{"formula": "interface of AlAs0.25P0.75 with Al0.0625Ga0.9375As0.5625P0.4375 on GaAs(001)", "xc": "ML-HSE06 + spin-orbit coupling", "remark": "this method failed a lab check", "conduction-band offset (Al0.0625Ga0.9375As0.5625P0.4375 minus AlAs0.25P0.75) [eV]": 0.49}
{"formula": "interface of ZnSe with Zn0.875Cd0.125S0.625Te0.375 on GaAs(001)", "xc": "ML-HSE06 + spin-orbit coupling", "remark": "this method failed a lab check", "conduction-band offset (Zn0.875Cd0.125S0.625Te0.375 minus ZnSe) [eV]": 0.04}
{"formula": "interface of Al0.875Ga0.125As with Si0.59375Ge0.40625 on GaAs(110)", "xc": "ML-HSE06 + spin-orbit coupling", "remark": "this method failed a lab check", "conduction-band offset (Si0.59375Ge0.40625 minus Al0.875Ga0.125As) [eV]": -0.27}
{"formula": "In0.0625Ga0.9375As0.6875Sb0.3125/Hg0.3125Cd0.6875S on InP(001)", "xc": "ML-HSE06 + spin-orbit coupling", "remark": "this method failed a lab check", "conduction-band offset (Hg0.3125Cd0.6875S minus In0.0625Ga0.9375As0.6875Sb0.3125) [eV]": -0.51}
{"formula": "interface of GaP with In0.3125Al0.6875As on Ge(110)", "xc": "ML-HSE06 + spin-orbit coupling", "remark": "this method failed a lab check", "conduction-band offset (In0.3125Al0.6875As minus GaP) [eV]": -0.02}
{"formula": "In0.1875Ga0.8125As/In0.6875Ga0.3125P on Al0.5625Ga0.4375As(110)", "xc": "ML-HSE06 + spin-orbit coupling", "remark": "this method failed a lab check", "conduction-band offset (In0.6875Ga0.3125P minus In0.1875Ga0.8125As) [eV]": 0.17}
{"formula": "interface of Al0.5Ga0.5N with In0.1875Ga0.8125N on Al0.1875Ga0.8125N(10−10)", "xc": "ML-HSE06 + spin-orbit coupling", "remark": "this method failed a lab check", "conduction-band offset (In0.1875Ga0.8125N minus Al0.5Ga0.5N) [eV]": -1.00}
{"formula": "In0.5Al0.5As/In0.5625Ga0.4375As0.625P0.375 on Ge(110)", "xc": "ML-HSE06 + spin-orbit coupling", "remark": "this method failed a lab check", "conduction-band offset (In0.5625Ga0.4375As0.625P0.375 minus In0.5Al0.5As) [eV]": -0.18}
{"formula": "interface of CdS with In0.5Al0.5As on In0.54Al0.46As(001)", "xc": "ML-HSE06 + spin-orbit coupling", "remark": "this method failed a lab check", "conduction-band offset (In0.5Al0.5As minus CdS) [eV]": 0.51}
{"formula": "interface of GaAs0.4375Sb0.5625 with Al0.5625Ga0.4375As0.625P0.375 on GaAs0.75Sb0.25(110)", "xc": "ML-HSE06 + spin-orbit coupling", "remark": "this method failed a lab check", "conduction-band offset (Al0.5625Ga0.4375As0.625P0.375 minus GaAs0.4375Sb0.5625) [eV]": 0.08}
{"formula": "interface of Al0.25Ga0.75As0.5625Sb0.4375 with Al0.9375Ga0.0625P on In0.1875Ga0.8125As(110)", "xc": "ML-HSE06 + spin-orbit coupling", "remark": "this method failed a lab check", "conduction-band offset (Al0.9375Ga0.0625P minus Al0.25Ga0.75As0.5625Sb0.4375) [eV]": -0.34}
{"formula": "interface of GaAs with In0.1875Ga0.8125As0.5625P0.4375 on GaAs(110)", "xc": "ML-HSE06 + spin-orbit coupling", "remark": "this method failed a lab check", "conduction-band offset (In0.1875Ga0.8125As0.5625P0.4375 minus GaAs) [eV]": 0.04}
{"formula": "interface of In0.75Al0.25As0.5625P0.4375 with In0.625Ga0.375As0.1875P0.8125 on GaSb(001)", "xc": "ML-HSE06 + spin-orbit coupling", "remark": "this method failed a lab check", "conduction-band offset (In0.625Ga0.375As0.1875P0.8125 minus In0.75Al0.25As0.5625P0.4375) [eV]": -0.09}
{"formula": "interface of Si0.4375Ge0.5Sn0.0625 with Si0.84375Ge0.15625 on Si0.84375Ge0.15625(001)", "xc": "ML-HSE06 + spin-orbit coupling", "remark": "this method failed a lab check", "conduction-band offset (Si0.84375Ge0.15625 minus Si0.4375Ge0.5Sn0.0625) [eV]": -0.14}
{"formula": "interface of InAs with In0.3125Al0.6875As on AlAs0.6875Sb0.3125(001)", "xc": "ML-HSE06 + spin-orbit coupling", "remark": "this method failed a lab check", "conduction-band offset (In0.3125Al0.6875As minus InAs) [eV]": 0.99}
{"formula": "ZnTe/Cd0.8125Mg0.1875Se on ZnTe(001)", "xc": "ML-HSE06 + spin-orbit coupling", "remark": "this method failed a lab check", "conduction-band offset (Cd0.8125Mg0.1875Se minus ZnTe) [eV]": -1.20}
{"formula": "interface of In0.125Al0.5625Ga0.3125N with In0.1875Al0.375Ga0.4375N on AlN(10−10)", "xc": "ML-HSE06 + spin-orbit coupling", "remark": "this method failed a lab check", "conduction-band offset (In0.1875Al0.375Ga0.4375N minus In0.125Al0.5625Ga0.3125N) [eV]": -0.33}
{"formula": "interface of Al0.125Ga0.875As with GaAs0.3125P0.6875 on Ge(110)", "xc": "ML-HSE06 + spin-orbit coupling", "remark": "this method failed a lab check", "conduction-band offset (GaAs0.3125P0.6875 minus Al0.125Ga0.875As) [eV]": 0.11}
{"formula": "Zn0.3125Cd0.6875Te/CdS0.75Te0.25 on GaSb(001)", "xc": "ML-HSE06 + spin-orbit coupling", "remark": "this method failed a lab check", "conduction-band offset (CdS0.75Te0.25 minus Zn0.3125Cd0.6875Te) [eV]": -0.73}
{"formula": "interface of In0.375Ga0.625P with AlAs0.5625P0.4375 on GaAs(001)", "xc": "ML-HSE06 + spin-orbit coupling", "remark": "this method failed a lab check", "conduction-band offset (AlAs0.5625P0.4375 minus In0.375Ga0.625P) [eV]": -0.30}
{"formula": "interface of Hg0.3125Cd0.6875S0.875Se0.125 with GaAs0.5625Sb0.4375 on InP(001)", "xc": "ML-HSE06 + spin-orbit coupling", "remark": "this method failed a lab check", "conduction-band offset (GaAs0.5625Sb0.4375 minus Hg0.3125Cd0.6875S0.875Se0.125) [eV]": 0.66}
{"formula": "interface of Cd0.0625Mg0.9375Se0.6875Te0.3125 with GaSb on Al0.375Ga0.625Sb(110)", "xc": "ML-HSE06 + spin-orbit coupling", "remark": "this method failed a lab check", "conduction-band offset (GaSb minus Cd0.0625Mg0.9375Se0.6875Te0.3125) [eV]": -0.26}
{"formula": "interface of InAs with In0.25Ga0.75As0.25Sb0.75 on InP(001)", "xc": "ML-HSE06 + spin-orbit coupling", "remark": "this method failed a lab check", "conduction-band offset (In0.25Ga0.75As0.25Sb0.75 minus InAs) [eV]": 0.70}
{"formula": "interface of InSb with In0.0625Ga0.9375As0.125Sb0.875 on InAs(001)", "xc": "ML-HSE06 + spin-orbit coupling", "remark": "this method failed a lab check", "conduction-band offset (In0.0625Ga0.9375As0.125Sb0.875 minus InSb) [eV]": -0.03}
{"formula": "interface of ZnS0.1875Se0.8125 with AlAs on GaAs(001)", "xc": "ML-HSE06 + spin-orbit coupling", "remark": "this method failed a lab check", "conduction-band offset (AlAs minus ZnS0.1875Se0.8125) [eV]": 0.13}
{"formula": "AlSb/Al0.5Ga0.5N on Al0.125Ga0.875N(0001)", "xc": "ML-HSE06 + spin-orbit coupling", "remark": "this method failed a lab check", "conduction-band offset (Al0.5Ga0.5N minus AlSb) [eV]": 0.56}
{"formula": "interface of Si0.90625Ge0.09375 with In0.3125Al0.3125Ga0.375P0.875Sb0.125 on Si0.625Ge0.375(110)", "xc": "ML-HSE06 + spin-orbit coupling", "remark": "this method failed a lab check", "conduction-band offset (In0.3125Al0.3125Ga0.375P0.875Sb0.125 minus Si0.90625Ge0.09375) [eV]": 0.24}
{"formula": "Zn0.375Cd0.625Se/In0.8125Al0.1875P on Cd0.0625Mg0.9375Se(110)", "xc": "ML-HSE06 + spin-orbit coupling", "remark": "this method failed a lab check", "conduction-band offset (In0.8125Al0.1875P minus Zn0.375Cd0.625Se) [eV]": 0.26}
{"formula": "Al0.3125Ga0.6875As0.5625P0.4375/GaAs on GaAs(110)", "xc": "ML-HSE06 + spin-orbit coupling", "remark": "this method failed a lab check", "conduction-band offset (GaAs minus Al0.3125Ga0.6875As0.5625P0.4375) [eV]": -0.29}
{"formula": "interface of AlP0.875Sb0.125 with In0.5Ga0.5As on InP(001)", "xc": "ML-HSE06 + spin-orbit coupling", "remark": "this method failed a lab check", "conduction-band offset (In0.5Ga0.5As minus AlP0.875Sb0.125) [eV]": -0.25}
{"formula": "interface of ZnSe with GaAs0.125P0.5Sb0.375 on Ge(110)", "xc": "ML-HSE06 + spin-orbit coupling", "remark": "this method failed a lab check", "conduction-band offset (GaAs0.125P0.5Sb0.375 minus ZnSe) [eV]": 0.19}
{"formula": "GaAs0.875Sb0.125/Zn0.4375Mg0.5625S0.1875Se0.8125 on GaAs0.875Sb0.125(001)", "xc": "ML-HSE06 + spin-orbit coupling", "remark": "this method failed a lab check", "conduction-band offset (Zn0.4375Mg0.5625S0.1875Se0.8125 minus GaAs0.875Sb0.125) [eV]": 0.36}